Surrogate-model predictions for materials that may not exist (not simulated directly)

[ML-r2SCAN+rVV10 with HSE06 band edges] ML SnS2/Pd(111) interface (remark: this method failed a lab check): electron barrier = 0.38 eV
[ML-HSE06] LuPO4 (space group I41/a), (100) surface, from the bulk band edges: ionization energy = 8.92 eV
[ML-HSE06] a-As–Sb–Te (47 at.% As, 7 at.% Sb and 46 at.% Te) (remark: a learned potential made the glass): predicted gap without tail states = 1.32 eV
[ML-r2SCAN] Ta5As4 in contact with 6H-SiC(0001): interface energy = 2.03 J/m²
[ML-GW (G0W0@r2SCAN)] Na5ErMo4O16 (space group I4_1/a) (remark: 4f levels left out): predicted band gap = 6.45 eV
[ML-r2SCAN+rVV10] Sn(100) on V-ended V3Si(001) (A15 structure) (remark: this method failed a lab check): work of separation = 2.60 J/m²
[ML-r2SCAN with HSE06 band edges] Cd2V2O7 (space group C2/m), Ni on V's site (remark: further charges may be stable): transition level above valence band (0/-1) = 1.67 eV
[ML-r2SCAN] Sr4MnAs4 (space group P4_2/nmc), (102) slab: work function = 3.14 eV
[ML-r2SCAN] Ni3IrN (space group Pm-3m): formation energy = 0.12 eV/atom
[ML-HSE06] CaLa(O2)2F (space group Cm): predicted band gap = 5.23 eV
[ML-RPBE] HgSe2 (space group Pbca), (100) slab: adsorption energy of N by RPBE = 2.37 eV
[ML-r2SCAN] a-SiLaYOx (Si:La:Y = 52:42:6) (remark: a learned potential made the glass): formation energy = -3.35 eV/atom
[ML-r2SCAN] Ca2SnGeP4 (space group I-4): mean electron effective mass = 0.98 m_e
[ML-r2SCAN] crystalline MoAlN2 on top of a-ZrO2 (remark: a learned potential made the glass): unrelaxed work of separation = 2.81 J/m²
[ML-r2SCAN+U] YHg2FeTi2(PO4)6 (space group R3): shear modulus = 41.7 GPa
[ML-HSE06] Zn2PtO4 (space group C2/m): electronic permittivity = 4.79
[ML-r2SCAN with hybrid band edges] amorphous LuGaO3 on 4H-SiC (remark: a learned potential made the glass; this method failed a lab check): electron barrier = -0.33 eV
[ML-r2SCAN+rVV10 with HSE06 band edges] V(110) on top of In2O3(11−20) (corundum type): electron barrier = -0.72 eV
[ML-r2SCAN+rVV10] Rb3K3Bi2 (space group P3m1), (0001) slab: ionization energy = 2.11 eV
[ML-r2SCAN] Ba2As2TeO9 (space group P-1), (011) slab, from the bulk band edges: ionization energy = 6.36 eV
[ML-r2SCAN+rVV10] bilayer CuBi2Cl2Se2 (remark: this method failed a lab check): work of separation = 0.308 J/m²
[ML-PBEsol] MnSr17Al18P36 (space group Pm): bulk modulus = 61 GPa
[ML-r2SCAN] Zr (space group P6_3/mmc), dilute Y dopant: heat of solution from its element = 0.35 eV
[ML-r2SCAN+rVV10] two-layer La2PI2 (remark: this method failed a lab check): work of separation = 0.207 J/m²